Estimated by a model fitted to DFT

With ML-estimated HSE06 hybrid DFT, we obtain for an indium–tin defect pair (InTi–SnTi) in rutile TiO2 in P42/mnm a complex binding energy (energy cost of separating the pair) for In_Ti^0 + Sn_Ti^0 -> (In_Ti–Sn_Ti)^0 of -0.06 eV.

Calculations on a boron–phosphorus defect pair (BZr–PZr) in ZrSiO4 in I41/amd with surrogate HSE06 hybrid DFT (remark: shallow levels aren't counted) yield a double donor level (2+/+) above Ev of 0.36 eV.